Estimated by a model fitted to DFT

bcc K(100)/hexagonal ZnS(101̄0) [4H polytype] by ML-r²SCAN+rVV10 (remark: this method failed a lab check: work of separation) => ideal work of separation 0.63 J/m2
orthorhombic CoGe₂(110)/tetragonal Mo₃B₂(100) by ML-r²SCAN+rVV10 => ideal work of separation 4.85 J/m2
cubic AlAs(110)/tetragonal SnF₄(001) by ML-r²SCAN+rVV10 => ideal work of separation 0.88 J/m2
1T'-MoTe₂(001)/perovskite SrBiO₃(101̄) by ML-r²SCAN+rVV10 (remark: this method failed a lab check: work of separation) => ideal work of separation 0.48 J/m2
cubic V₃Sn(111)/CsCl-type NdZn(100) by ML-r²SCAN+rVV10 => ideal work of separation 3.13 J/m2
trigonal Ni₂In₃(101̄0)/tetragonal BaO₂(110) by ML-r²SCAN+rVV10 (remark: this method failed a lab check: work of separation) => ideal work of separation 0.73 J/m2
tetragonal MoSi₂(101)/rhombohedral Y₂C(0001) by ML-r²SCAN+rVV10 => ideal work of separation 3.33 J/m2
bcc Ta(100)/trirutile Bi₂MgO₆(110) by ML-r²SCAN+rVV10 (remark: this method failed a lab check: work of separation) => ideal work of separation 8.54 J/m2
R-3m HgIn(11-20) on Pbcn V2C(010) by ML-r²SCAN+rVV10 => ideal work of separation 2.51 J/m2
MoSi2-type TaNi₂(001)/trigonal Sb₂Te(0001) by ML-r²SCAN+rVV10 => ideal work of separation 1.94 J/m2
tetragonal Mn₂Au(103)/bcc Li(100) by ML-r²SCAN+rVV10 => ideal work of separation 1.84 J/m2
hexagonal Hf(101̄1)/tetragonal AcOBr(001) by ML-r²SCAN+rVV10 (remark: this method failed a lab check: work of separation) => ideal work of separation 0.57 J/m2
B₂₇-TiB(101)/hexagonal AcCl₃(101̄0) by ML-r²SCAN+rVV10 (remark: this method failed a lab check: work of separation) => ideal work of separation 1.03 J/m2
orthorhombic BaAu₂P₄(001)/orthorhombic PtO₂(010) by ML-r²SCAN+rVV10 => ideal work of separation 2.62 J/m2
fluorite ThO₂(111)/orthorhombic Al₄CO₄(110) by ML-r²SCAN+rVV10 => ideal work of separation 1.32 J/m2
Rh(111)/NbC(110) (rock salt type) stack by ML-r²SCAN+rVV10 (remark: this method has passed no lab check, and failed one on pairs that react) => ideal work of separation 4.91 J/m2
orthorhombic GeSe(100)/hexagonal BaAgSb(101̄2) by ML-r²SCAN+rVV10 => ideal work of separation 0.73 J/m2
cubic PbTiO₃(110)/tetragonal BaHfN₂(001) by ML-r²SCAN+rVV10 => ideal work of separation 0.86 J/m2
R-3m PtCoO2(0001) on P63/mmc MnAs(10-11) by ML-r²SCAN+rVV10 => ideal work of separation 4.22 J/m2
I41md NbP(001) on Fm-3m KF(100) by ML-r²SCAN+rVV10 (remark: this method failed a lab check: work of separation) => ideal work of separation 0.45 J/m2
B2 ErMg(100)/tetragonal Zr₃Te(110) by ML-r²SCAN+rVV10 => ideal work of separation 2.64 J/m2
cubic Fe(110)/bcc V(100) by ML-r²SCAN+rVV10 => ideal work of separation 4.79 J/m2
P21/m HfTe3(001) on Pm-3m ZrRu(100) by ML-r²SCAN+rVV10 => ideal work of separation 2.77 J/m2
orthorhombic SrNbO₃(010)/tetragonal Hf₃Te₂(001) by ML-r²SCAN+rVV10 => ideal work of separation 0.86 J/m2
fcc Cu(100)/orthorhombic FeAl₆(100) by ML-r²SCAN+rVV10 => ideal work of separation 2.78 J/m2
tetragonal FePd(001)/hexagonal NiSb(0001) by ML-r²SCAN+rVV10 => ideal work of separation 3.92 J/m2
TiN(001)/LaScO₃(010) (orthorhombic perovskite type) stack by ML-r²SCAN+rVV10 (remark: this method failed a lab check: a work of adhesion's change between two substrates) => ideal work of separation 1.59 J/m2
cubic HfRu(100)/cubic Ge(100) by ML-r²SCAN+rVV10 (remark: this method failed a lab check: work of separation) => ideal work of separation 3.58 J/m2
cubic LaPd₃(111)/tetragonal Ba₂ZnN₂(001) by ML-r²SCAN+rVV10 (remark: this method failed a lab check: work of separation) => ideal work of separation 1.14 J/m2
hcp Er(0001)/orthorhombic Fe₃Al₂Si₄(001) by ML-r²SCAN+rVV10 => ideal work of separation 3.88 J/m2
B2 TiTc(100)/TiSi₂(111) [Fddd] by ML-r²SCAN+rVV10 => ideal work of separation 4.79 J/m2
hexagonal NbAu₂(101̄0)/tetragonal BaMoO₄(101) by ML-r²SCAN+rVV10 (remark: this method failed a lab check: work of separation) => ideal work of separation 1.44 J/m2